Provenance: each value below was estimated by a machine-learned model emulating the named method, and none was calculated or measured. Some random noise has been added.

Density functional theory with ML-r2SCAN+rVV10 puts the relaxed separation work for the Au(111)/KCl(001) boundary decorated with an amount of B equivalent to 0.88 ML (remark: this method failed a lab check: a work of adhesion's change between two substrates) at about 0.5 J/m2.
Result for the (Pd$_{\mathrm{i}}$ + Zr$_{\mathrm{i}}$) complex in beta-Ga$_{2}$O$_{3}$ (C2/m), ML-HSE06 hybrid DFT level, association energy (neutral pair from neutral constituents, > 0 is attractive): about 0.67 eV.
For the separation energy per unit area (after relaxation, impurity kept on the side that minimizes the energy) for the Ag(111)-on-W2C(111) interface carrying 6.1 atoms/nm² of C (remark: not checked against measurements), the ML-r2SCAN meta-GGA value is 1.2 J/m2.
With the ML-r2SCAN meta-GGA functional, the solute segregation energy (energy with the dopant at its preferred interface site less that with it in the semiconductor) for an extra Au atom between lattice sites at the interface between Ti2AlN and Si(001) (remark: an idealized interface) works out to -2.7 eV.
The ML-r2SCAN meta-GGA prediction for the solute segregation energy (energy with the dopant at its preferred interface site less that with it in the semiconductor) of an extra vanadium atom between lattice sites located at the Si(110)/VSi2 (CrSi2 type) boundary (remark: an idealized interface) is -2.8 eV.
This section concerns Si at a site normally held by S adjacent to the Al adatom in WS2 monolayer (remark: all defects neutral), whose pair binding energy in ML-HSE06 hybrid DFT is 2.68 eV.
ML-HSE06 hybrid DFT predicts the total complex binding energy (summed formation energies of the neutral constituents minus that of the neutral cluster) for the vacancy-dopant cluster Zn3BV in α-germanium to be 2.4 eV.
Based on ML-HSE06 hybrid DFT, the binding energy Eb (neutral defects, energy cost of separating the pair) for a nearest-neighbor Ag_Si–Ge_Si pair in Si is estimated at about 0.32 eV.
Property: pair binding energy (positive means attraction) for neutral defects; system: oxygen-site selenium complexed with a lithium interstitial in ferroelectric orthorhombic HfO2; ML-HSE06 hybrid DFT value: 0.41 eV.
